1. nickel germanide in contact with β-Ga2O3(-201): ML-r2SCAN interfacial energy σ 1.50 J m⁻²
2. Ti2AlC on 3C-SiC(110): ML-r2SCAN interfacial energy σ 0.49 J m⁻²
3. Ni2Ga3 in contact with gallium antimonide (001): ML-r2SCAN interfacial energy σ 1.01 J m⁻²
4. NbRh3 on Ge(110): ML-r2SCAN interfacial energy σ 0.30 J m⁻²
5. tantalum disilicide in contact with 4H-SiC(0001): ML-r2SCAN interfacial energy σ 2.58 J m⁻²
6. vanadium monoboride in contact with gallium phosphide (001): ML-r2SCAN interfacial energy σ 1.83 J m⁻²
7. WIr in contact with InAlAs2(001): ML-r2SCAN interfacial energy σ 1.26 J m⁻²
8. ScRh on GaN(0001): ML-r2SCAN interfacial energy σ 1.24 J m⁻²
9. molybdenum in contact with aluminum nitride (000-1): ML-r2SCAN interfacial energy σ 2.90 J m⁻²
10. ScZn12 in contact with aluminum antimonide (110): ML-r2SCAN interfacial energy σ 0.73 J m⁻²
11. TaC on BP(001): ML-r2SCAN interfacial energy σ 1.69 J m⁻²
12. PdZn in contact with cadmium selenide (10-10): ML-r2SCAN interfacial energy σ 0.89 J m⁻²
13. C49-TiSi2 in contact with N-terminated diamond(110): ML-r2SCAN interfacial energy σ 4.67 J m⁻²
14. ScH2 on GaSb(110): ML-r2SCAN interfacial energy σ 0.65 J m⁻²
15. gold diantimonide in contact with CdZnTe2(001): ML-r2SCAN interfacial energy σ 0.60 J m⁻²
16. NbIr3 on 3C-SiC(001): ML-r2SCAN interfacial energy σ 1.87 J m⁻²